- triclinic Cu1 F8 O2 V2 [P1̄, triclinic]: ML-r2SCAN+rVV10 predicted smallest direct gap including spin–orbit coupling (SOC) 1.71 eV
- cubic Ir1 Mn1 Rh1 Sn1 [F4̄3m, cubic]: ML-r2SCAN real part of the dielectric constant at a wavelength of 633 nm 3.5